Estimates for ideal, clean interfaces

Q: What does ML-r²SCAN+rVV10 give for a film of In(110) (I4/mmm) on BaMg2Bi2(10-11) (P-3m1) (remark: this method failed a lab check: work of separation)?
A: The work of separation is 0.63 J/m².

Task: estimate the ML-r²SCAN+rVV10 result for Sb(0001) on ZnO(11−20) (wurtzite structure) (remark: this method failed a lab check: a work of adhesion's change between two substrates).
Answer: work of separation 0.55 J/m²

Task: estimate the ML-r²SCAN+rVV10 result for a film of CuAl2(211) (I4/mcm) on Ni3S2(21-31) (R32).
Answer: work of separation 1.66 J/m²

Task: estimate the ML-r²SCAN+rVV10 result for a film of WS2(0001) (P6_3/mmc) on PbI2(0001) (P6_3mc) [4H polytype].
Answer: work of separation 0.21 J/m²

Task: estimate the ML-r²SCAN+rVV10 result for I41md NbAs(001) on Cmcm TiSi2(010).
Answer: work of separation 5.56 J/m²

Q: What does ML-r²SCAN+rVV10 give for a film of NdPt2(110) (Fd-3m) on Mo2N(100) (I4_1/amd)?
A: The work of separation is 3.08 J/m².

Task: estimate the ML-r²SCAN+rVV10 result for K(110) on ScN(001) (rock salt structure) (remark: this method failed its lab check).
Answer: work of separation 0.44 J/m²

Task: estimate the ML-r²SCAN+rVV10 result for the Bi(0001)/NaF(110) interface (remark: this method failed a lab check: a work of adhesion's change between two substrates).
Answer: work of separation 0.21 J/m²

Task: estimate the ML-r²SCAN+rVV10 result for a film of Ba3GeO(010) (Pnma) on SrBi2Ta2O9(100) (Cmc2_1).
Answer: work of separation 1.28 J/m²

Task: estimate the ML-r²SCAN+rVV10 result for a film of SiO2(01-11) (P3_221) on InAs(110) (F-43m).
Answer: work of separation 0.48 J/m²

Task: estimate the ML-r²SCAN+rVV10 result for the Ca(111)/Ta-terminated Ta2B(001) interface (remark: this method has passed no lab check, and failed one on pairs that react).
Answer: work of separation 2.17 J/m²

Q: What does ML-r²SCAN+rVV10 give for a film of Zr5Al3C(10-10) (P6_3/mcm) on CoAl(110) (Pm-3m)?
A: The work of separation is 3.66 J/m².

Q: What does ML-r²SCAN+rVV10 give for a film of TaAs(001) (I4_1md) on Pd2Ge(10-10) (P-62m)?
A: The work of separation is 4.5 J/m².

Q: What does ML-r²SCAN+rVV10 give for a film of Gd3BiO3(100) (C2/m) on TaON(111) (P2_1/c)?
A: The work of separation is 1.57 J/m².

Task: estimate the ML-r²SCAN+rVV10 result for Pm-3m TiRe(100) on Fm-3m PtIn2(110).
Answer: work of separation 3.15 J/m²

Task: estimate the ML-r²SCAN+rVV10 result for a film of SrHfO3(101) (Pnma) on BeTe(100) (F-43m).
Answer: work of separation 1.91 J/m²